# A fitted model's guesses

With ML-r2SCAN with HSE06 band edges, we obtain for Li at the Mg position (Li_Mg) in columbite-type magnesium niobate (in the growth regime where the defect forms most readily) (remark: further charges may be stable) a defect formation energy with EF halfway between the VBM and CBM of 0.35 eV. Calculations on a Hf3Pd gate electrode on Al2O3 with ML-r²SCAN (remark: a learned potential made the glass; this method failed a lab check) yield an effective work function of the metal on the dielectric of 3.72 eV.